We take the ML-estimated indentation hardness of SrSnP2S8 to be 1.74 GPa.